Estimates, from a fitted model

For each compound: ML-estimated lattice constant c [angstroms]; ML-estimated melting point [K]
Ca₃Fe₀.₉₆In₀.₀₄RhO₆ (space group R-3c) 11.17 1800
Mo0.95Pt0.05S2 (space group P63/mmc) 12.77 1500
ScSb₅Ru₃ (space group P6₃/mcm) 7.32 1600
ytterbium aluminum germanide (Yb₃Al₄Ge) (space group I4/mcm) 7.12 1400
praseodymium chromium silicide (PrCr₂Si₂) (space group I4/mmm) 10.83 1800
La-Ga-Pb compound La₄GaPb₃ (space group P6₃/mmc) 10.49 1500
ordered BeSn₀.₅Ge₀.₅P₂ (space group I-4) 10.65 1500
lithium antimonide (Li₅Sb₂) (space group R-3m) 13.64 1200
Ge₂Pd (space group I4/mcm) 6.19 880
MgCd3.6Ca0.4O5 (space group I-4m2) 10.59 1700
GeBH₆C₂NCl₂ (space group R3c) 10.33 380
K4BaSn3Se9 (space group R3) 13.23 970
hafnium gallium nitride (Hf₂GaN₃) (space group P-4m2) 9.47 2200
KCuC₁.₄Co₀.₆ (space group P4₂/mmc) 10.17 1000
Cu₂SiS₄ (space group I4₁/amd) 12.35 1100
LuFe₂Si₁.₄Ge₀.₆ (space group I4/mmm) 11.19 1700